These calculated values have been blurred a little, so none is exact

crystal  space group  system  functional  remark  result
rutile titanium dioxide  P4_2/mnm  H-H pair (H_i–H_i)  approximate HSE  sensitive to the host's soft mode  association energy (Fermi level at the host's own trapped hole's level, > 0 is attractive) -0.09 eV
monoclinic hafnium oxide  -  F-vacancy pair (F_O–V_Hf)  approximate HSE  v_Hf(-4) may not be converged  association energy (F_O[1+] + V_Hf[4-] ⇌ (F_O–V_Hf)[3-], > 0 is attractive) 1.84 eV
wurtzite aluminum nitride  P6_3mc  O-Zn pair (O_N–Zn_Al)  approximate HSE  -  association energy (Fermi level in the middle of the gap, > 0 is attractive) 1.03 eV
beta-silicon nitride  -  C-C pair (C_Si–C_Si)  approximate HSE  -  association energy (C_Si[0] + C_Si[1+] ⇌ (C_Si–C_Si)[1+], > 0 is attractive) 0.43 eV
wurtzite gallium nitride  -  As-Fe pair (As_N–Fe_Ga)  approximate HSE  -  association energy (As_N[1+] + Fe_Ga[0] ⇌ (As_N–Fe_Ga)[1+], > 0 is attractive) 0.69 eV
alpha-quartz silica  -  C-Ga pair (C_O–Ga_Si)  approximate HSE  C_O–Ga_Si(+1) has rearranged away from the named sites; C_O–Ga_Si can rearrange into a lower defect  association energy (Fermi level in the middle of the gap, > 0 is attractive) 0.44 eV